Surrogate-model predictions

Q: What does estimated HSE06 give for Y substituting for Hf in the first coordination shell of one Si atom in place of a host O atom in HfO2 in Pca21?
A: The binding energy (positive if they attract) (Si_O(-2) + Y_Hf(-1) → Si_O–Y_Hf(-3)) is -0.33 eV.

Q: What does ML-estimated HSE06 give for the first-neighbour pair formed by one C atom in place of a host As atom and one Ca atom in place of a host Ga atom in zinc-blende GaAs?
A: The energy gain upon C_As(-1) + Ca_Ga(-1) → C_As–Ca_Ga(-2) is -0.04 eV.